Estimated by a model fitted to DFT

At the ML-predicted r²SCAN+rVV10 level, Ce (111) in contact with NbC (001) (remark: this method has passed no lab check, and failed one on pairs that react) shows an interfacial cleavage energy of 2.5 J/m².

At the ML-predicted r²SCAN+rVV10 level, the AgScSe₂ (101̄2)/ZnSiN₂ (100) interface shows a work of separation (WoS) of 1 J/m².

At the ML-predicted r²SCAN+rVV10 level, the Ba₃SnO (100)/MnPt (001) interface shows a work of separation (WoS) of 1.9 J/m².

At the ML-predicted r²SCAN+rVV10 level, Ti (0001) in contact with K-terminated KMgF₃ (001) (remark: this method failed a lab check: a work of adhesion's change between two substrates) shows an interfacial cleavage energy of 0.5 J/m².

At the ML-predicted r²SCAN+rVV10 level, the WSi₂ (001)/BaSiF₆ (101̄0) interface (remark: this method failed a lab check: work of separation) shows a work of separation (WoS) of 0.4 J/m².

According to ML-predicted r²SCAN+rVV10, the CuAu (110)/Cu₂CdGeSe₄ (001) interface (remark: this method failed a lab check: work of separation) has a work of separation (WoS) of 1 J/m².

According to ML-predicted r²SCAN+rVV10, the BiTi₈O₇ (010)/LaCuOSe (102) interface (remark: this method failed a lab check: work of separation) has a work of separation (WoS) of 1.1 J/m².

At the ML-predicted r²SCAN+rVV10 level, the BaZrO₃ (100)/GaGeTe (0001) interface shows a work of separation (WoS) of 0.3 J/m².